Machine-learning estimates, not calculations

According to ML-predicted r2SCAN+rVV10, R-3c GaF3 (0001) with a Pm-3m ZrRh3 (111) overlayer (remark: this method failed a lab check: work of separation) has a work of separation of 2.17 J/m². At the ML-predicted r2SCAN+rVV10 level, Fm-3m Cu(100) on Pnnm CuSe2(001) shows a work of separation of 2.18 J/m². At the ML-predicted r2SCAN+rVV10 level, P-6m2 ZrTe (10-10) with an Im-3m Li (110) overlayer shows a work of separation of 1.37 J/m². At the ML-predicted r2SCAN+rVV10 level, P21/c SrNb2O6 (011) with a Pm-3m ScPd3 (100) overlayer (remark: this method failed a lab check: work of separation) shows a work of separation of 1.02 J/m². According to ML-predicted r2SCAN+rVV10, Pna21 MgSiN2 (120) with a R-3m B6P (01-12) overlayer has a work of separation of 3.1 J/m². At the ML-predicted r2SCAN+rVV10 level, Im-3m W(100) on Fd-3m ZnAl2S4(100) (remark: this method failed a lab check: work of separation) shows a work of separation of 2.6 J/m². At the ML-predicted r2SCAN+rVV10 level, Cmc21 Ca3Ti2O7 (110) with a Pcca BiGaO3 (010) overlayer shows a work of separation of 0.66 J/m². According to ML-predicted r2SCAN+rVV10, P42/mnm IrO2 (101) with a P63/mmc Zr (10-10) overlayer has a work of separation of 6.51 J/m².